Machine-learning estimates, not calculations

{"formula": "P63/mmc Lu(10-10) on I41/amd TiO2(101)", "xc": "ML-estimated r2SCAN+rVV10", "remark": "this method failed a lab check: work of separation", "work of separation [J/m²]": 2.9}
{"formula": "Ta2C(01−12) (anti-CdI2 structure) covered by Pb(111)", "xc": "ML-estimated r2SCAN+rVV10", "remark": "this method has passed no lab check, and failed one on pairs that react", "work of separation [J/m²]": 2.3}
{"formula": "orthorhombic FeP2(010) covered by tetragonal SnO2(101)", "xc": "ML-estimated r2SCAN+rVV10", "work of separation [J/m²]": 2.4}
{"formula": "α-GaGeTe(0001) covered by tetragonal VNi3(001)", "xc": "ML-estimated r2SCAN+rVV10", "remark": "this method failed a lab check: work of separation", "work of separation [J/m²]": 1.3}
{"formula": "cubic Na2Se(110) covered by fcc Cu(100)", "xc": "ML-estimated r2SCAN+rVV10", "remark": "this method failed a lab check: work of separation", "work of separation [J/m²]": 0.9}
{"formula": "cubic Pd3Sn(111) covered by L12 Ni3Si(110)", "xc": "ML-estimated r2SCAN+rVV10", "work of separation [J/m²]": 3.6}
{"formula": "cubic BaNbO3(100) covered by tetragonal ZrAl3(001)", "xc": "ML-estimated r2SCAN+rVV10", "work of separation [J/m²]": 2.4}
{"formula": "hexagonal AlN(11-20) covered by hexagonal Tb(10-10)", "xc": "ML-estimated r2SCAN+rVV10", "remark": "this method failed a lab check: work of separation", "work of separation [J/m²]": 2.4}
{"formula": "cubic LaNi2(110) covered by cubic Ti2C(110)", "xc": "ML-estimated r2SCAN+rVV10", "work of separation [J/m²]": 3.6}
{"formula": "cubic CuI(111)B covered by B32 LiGa(111)", "xc": "ML-estimated r2SCAN+rVV10", "remark": "this method failed a lab check: work of separation", "work of separation [J/m²]": 0.8}
{"formula": "rhombohedral Sb(0001) covered by cubic MgAg(100)", "xc": "ML-estimated r2SCAN+rVV10", "work of separation [J/m²]": 0.9}
{"formula": "rhombohedral RbHoS2(0001) covered by B1 ThSe(100)", "xc": "ML-estimated r2SCAN+rVV10", "remark": "this method failed a lab check: work of separation", "work of separation [J/m²]": 0.1}
{"formula": "half-Heusler YNiSb(100) covered by tetragonal ThOS(001)", "xc": "ML-estimated r2SCAN+rVV10", "work of separation [J/m²]": 1.3}
{"formula": "CrSi2-type NbGe2(10-10) covered by hexagonal TaB2(10-11)", "xc": "ML-estimated r2SCAN+rVV10", "work of separation [J/m²]": 2.5}
{"formula": "body-centered cubic Ta(110) covered by hexagonal Pt2B(0001)", "xc": "ML-estimated r2SCAN+rVV10", "work of separation [J/m²]": 5.1}
{"formula": "tetragonal Ti4O5(101) covered by hexagonal Mg(10-10)", "xc": "ML-estimated r2SCAN+rVV10", "work of separation [J/m²]": 2.1}